Estimates from a network trained on simulations for possibly hypothetical materials.

ML-r2SCAN with HSE06 band edges gives a magnesium-on-copper substitution (Mg_Cu) in CrCuScSe3 (Pc) (under the most favorable growth conditions for the defect) (remark: further charges may be stable) a ΔHf (EF = E_VBM + Eg/2) of 0.91 eV.
ML-r2SCAN predicts that Ba5Mn2V3Ir5Pt15 (P3m1) has a K0 of 136 GPa.